Approximate values from a learned model for real and hypothetical materials.

Calculations on In0.5625Ga0.4375As/InAs0.75P0.25 on InP(110) with ML-HSE06+SOC (remark: this method failed a lab check) yield a conduction-band edge of InAs₀.₇₅P₀.₂₅ above that of In₀.₅₆₂₅Ga₀.₄₃₇₅As of 0.03 eV.
Calculations on amorphous Ge41As14Se45 with ML-r2SCAN+rVV10 (remark: a learned potential made the glass) yield a volumetric mass density of 4.69 g cm⁻³.
Calculations on amorphous Si18S56Se26 with an ML model of a learned potential yield a volumetric mass density of 2.33 g cm⁻³.
With ML-r2SCAN+rVV10, we obtain for a (010) slab of Ta₂Ra₂O₇ (Cmcm) a surface energy per unit area of 0.44 J m⁻².
With ML-DFT-PBEsol, we obtain for YbScFe2Te3 (I4/m) a bulk resistivity at room temperature of 125 micro-ohm cm.
With ML-r2SCAN with HSE06 band edges, we obtain for the GaN(0001)/VP interface (remark: this method failed a lab check) an electron barrier height of 1.17 eV.
With ML-r2SCAN with HSE06's shift, we obtain for amorphous Sc₂O₃-HfO₂ (molar ratio 51.5:48.5) (remark: a learned potential made the glass; this method failed a lab check) a predicted optical gap E_opt from Tauc extrapolation of 5.43 eV.
With ML-DFT-r2SCAN, we obtain for the dilute limit of Zr doping in fcc Au a solution energy relative to the elemental solute of -1.84 eV.
With ML-r2SCAN+rVV10 with HSE06 band edges, we obtain for P42/mnm MoO2(100) on Pnma LaInO3(001) (remark: this method failed a lab check) an electron barrier height of 1.57 eV.
Calculations on Te in Al at 700 K with ML-DFT-r2SCAN yield a GB segregation free energy of -1.08 eV.
Calculations on the (001) surface of YCuThTe4 (P2/m) with ML-r2SCAN+rVV10 yield a surface energy per unit area of 0.23 J m⁻².
Calculations on a (112̄0) slab of BeLaGeH (P3m1) with ML-r2SCAN+rVV10 yield a surface energy per unit area of 1.47 J m⁻².
With ML-r2SCAN+rVV10, we obtain for GaNaPHO₃ (P42₁2) (remark: without LO-TO splitting) a highest optical phonon frequency at Γ of 2251 cm-1.
With ML-r2SCAN+D4, we obtain for Nd4SbO4I (P-1) a formation energy of -3.04 eV/atom.
Calculations on Y2Cu17 (R-3m) with ML-r2SCAN, quasi-harmonic to first order yield an α_V/3 at 300 K (r2SCAN) of 14.6 ×10⁻⁶ K⁻¹.
Calculations on CdBi4Te7 (P-3m1) (at 300 K) with ML-r2SCAN+rVV10 yield a phonon thermal conductivity of the isotopically pure crystal of 1.09 W m-1 K-1.
With ML-r2SCAN with HSE06 band edges, we obtain for the point defect C_As in CdSb-type ZnAs (under the most favorable growth conditions for the defect) (remark: further charges may be stable) a formation energy (E_F = E_g/2) of 2.57 eV.
With ML-r2SCAN and r2SCAN+rVV10, we obtain for Cd₃Sr₉Sb₄As₄ (Cmc2₁) a static dielectric constant of 16.8.
With ML-HSE06+SOC, we obtain for CdS0.25Se0.375Te0.375/In0.125Al0.75Ga0.125As0.5625Sb0.4375 on InP(001) (remark: this method failed a lab check) a conduction-band edge of In₀.₁₂₅Al₀.₇₅Ga₀.₁₂₅As₀.₅₆₂₅Sb₀.₄₃₇₅ above that of CdS₀.₂₅Se₀.₃₇₅Te₀.₃₇₅ of 0.98 eV.
With ML-HSE06+SOC, we obtain for the Ga₀.₅₆₂₅In₀.₄₃₇₅As/In₀.₁₈₇₅Al₀.₈₁₂₅As₀.₇₅Sb₀.₂₅ heterojunction on a (001) InP substrate (remark: this method failed a lab check) a valence-band edge of In₀.₄₃₇₅Ga₀.₅₆₂₅As above that of In₀.₁₈₇₅Al₀.₈₁₂₅As₀.₇₅Sb₀.₂₅ of 0.14 eV.
Calculations on Sc2CuGa3 (P3m1) with ML-DFT-r2SCAN yield an unscreened plasma frequency of 2.43 eV.
With ML-r2SCAN+U, we obtain for NiAgCs₂O₄ (Amm2) a B_0 of 29.6 GPa.
With ML-HSE06+SOC, we obtain for the Ga₀.₁₂₅In₀.₈₇₅As/InP heterojunction on a (001) GaSb substrate (remark: this method failed a lab check) a valence-band edge of In₀.₈₇₅Ga₀.₁₂₅As above that of InP of 0.27 eV.
With ML-r2SCAN+rVV10, we obtain for amorphous Nb3Te74Se23 (remark: a learned potential made the glass) a volumetric mass density of 5.46 g cm⁻³.